# ML estimates for known or invented materials

We ran ML-r²SCAN on a Vac_{Bi}^{×} center in BiCeSe3 in Pna2_1, No. 33 (Bi-rich regime) and found that its net magnetic moment change Δμ is -0.5 μB.

We ran ML-r²SCAN on a Vac_{F}^{×} center in MgGa2F6 in C2/c, No. 15 (F-rich regime) and found that its net magnetic moment change Δμ is 1.0 μB.